- Pd₂CsAs₃ (space group R-3m, No. 166): ML-DFT (r2SCAN) energy of formation -0.46 eV/atom
- amorphous Hf–Al–Si–Zr–O–N (29.3 at.% Hf, 4.9 at.% Al, 1.9 at.% Si, 1.5 at.% Zr, 41.8 at.% O and 20.6 at.% N): ML-r²SCAN+rVV10 (remark: a learned potential made the glass) Young's modulus 161 GPa
- B₄V₃ (space group R-3m, No. 166), (0001)-oriented surface: ML-DFT (r2SCAN) surface energy 3.17 J/m2
- NbSe₂/1L-GaSe: ML-r²SCAN+rVV10 with HSE06 band edges (remark: this method failed a lab check) electron barrier 2.16 eV